# Learned estimates of DFT results for materials that may not exist (not simulated directly)

| crystal | theory | remark | work of separation [J/m²] |
|---|---|---|---|
| R-3m Bi2Se3 (0001)/P-4m2 AlInAs2 (112) [zincblende (110)] interface | ML-r2SCAN+rVV10 | this method failed a lab check | 0.28 |
| Pm-3m YZn (110)/Pnma CaSc2O4 (100) interface | ML-r2SCAN+rVV10 | this method failed a lab check | 1.34 |